Surrogate-model predictions

Formula, Case, Functional, Remark, Result
rutile SnO2, fluorine–hafnium complex (FO–HfSn), ML-HSE06 hybrid DFT, -, pair binding energy (energy cost of separating the pair) for Fermi energy at the conduction band edge 0.15 eV
4H-SiC, "migration of the Fe_Si–v_Si pair, q = -2", ML-predicted r2SCAN meta-GGA, -, migration barrier 3.76 eV
α-quartz GeO2, "iron hopping between interstitial positions, q = +1", estimated r2SCAN meta-GGA, -, migration barrier 0.19 eV
magnesium oxide MgO, indium–nitrogen complex (InMg–NO), ML-estimated HSE06 hybrid DFT, shallow levels aren't counted, E_c − ε(+1/0) 4.94 eV